Calculated results with some random noise added

monoclinic hafnium oxide, C_O-Ca_Hf pair
functional: approximate HSE06 hybrid DFT
(1−/3−) transition level above the valence band: 3.8 eV